Predictions of a model fitted to DFT for possibly hypothetical materials (not calculations).

K2RuONI5 (Pnma) / ML-r2SCAN / direction-averaged phonon thermal conductivity of the isotopically pure crystal at 300 K from the Boltzmann transport equation with r2SCAN: 0.38 W m⁻¹ K⁻¹
BeGeN2 (Pna21) / ML-r2SCAN / direction-averaged phonon thermal conductivity of the isotopically pure crystal at 300 K from the Boltzmann transport equation with r2SCAN: 79 W m⁻¹ K⁻¹
Li4MnSi2O7 (Cc), at 300 kelvin / ML-r2SCAN+rVV10 / isotopically pure lattice thermal conductivity: 7.0 W m⁻¹ K⁻¹
Mg3ZnCd8Te12 (P-1), temperature: 300 / ML-r2SCAN / direction-averaged phonon thermal conductivity of the isotopically pure crystal at 300 K from the Boltzmann transport equation with r2SCAN: 3.13 W m⁻¹ K⁻¹
Zr3Ni4As4 (I-42m), temperature: 300 / ML-r2SCAN / direction-averaged phonon thermal conductivity of the isotopically pure crystal at 300 K from the Boltzmann transport equation with r2SCAN: 7.8 W m⁻¹ K⁻¹
Cd2Sn3O8 (C2/m) / ML-r2SCAN / direction-averaged phonon thermal conductivity of the isotopically pure crystal at 300 K from the Boltzmann transport equation with r2SCAN: 10.1 W m⁻¹ K⁻¹
Ra2SrAu2Al2O5 (P1) / ML-r2SCAN / direction-averaged phonon thermal conductivity of the isotopically pure crystal at 300 K from the Boltzmann transport equation with r2SCAN: 0.86 W m⁻¹ K⁻¹
Na4ZnN2 (R-3m) / ML-r2SCAN+rVV10 / direction-averaged phonon thermal conductivity of the isotopically pure crystal at 300 K from the Boltzmann transport equation with r2SCAN: 4.8 W m⁻¹ K⁻¹
Ca2BTaO6 (P21/c), at 300 K / ML-r2SCAN+U / isotopically pure lattice thermal conductivity: 5.1 W m⁻¹ K⁻¹
RhAsS4 (C2/m), at 300 K / ML-r2SCAN+rVV10 / isotopically pure lattice thermal conductivity: 21.1 W m⁻¹ K⁻¹
BaLaTiAlSiO8 (P4mm), at 300 kelvin / ML-r2SCAN+U / isotopically pure lattice thermal conductivity: 6.6 W m⁻¹ K⁻¹
Ba2CuInS4 (C2), temperature: 300 / ML-r2SCAN / direction-averaged phonon thermal conductivity of the isotopically pure crystal at 300 K from the Boltzmann transport equation with r2SCAN: 0.79 W m⁻¹ K⁻¹
SrTe3O8 (C2/c), at 300 kelvin / ML-r2SCAN / isotopically pure lattice thermal conductivity: 3.08 W m⁻¹ K⁻¹
YAgSnTe3 (Cmcm) / ML-r2SCAN+rVV10 / direction-averaged phonon thermal conductivity of the isotopically pure crystal at 300 K from the Boltzmann transport equation with r2SCAN: 0.73 W m⁻¹ K⁻¹
NbMo2SeO8 (P2/m), at 300 kelvin / ML-r2SCAN+U / isotopically pure lattice thermal conductivity: 4.4 W m⁻¹ K⁻¹
Ca2Ni3O8 (P4332), temperature: 300 / ML-r2SCAN / direction-averaged phonon thermal conductivity of the isotopically pure crystal at 300 K from the Boltzmann transport equation with r2SCAN: 15.8 W m⁻¹ K⁻¹